Predictions of a model fitted to DFT for materials that may not exist:

formula	space group	method	remark	result
BaAg5 (0001) (P6/mmm)/HfIr3 (110) (Pm-3m)	-	ML-r²SCAN+rVV10	this method failed a lab check	work of separation 3.07 J/m²
cubic Tm2RuH6	Fm-3m	ML-DFT-r2SCAN	-	shear modulus 54 GPa
monoclinic Cs6AlGa16Sb22	Cc	ML-r²SCAN+rVV10	-	energy of formation -0.31 eV per atom
rhombohedral HgScCl3	R-3	ML-r²SCAN+rVV10	-	hole mass 0.78 m_e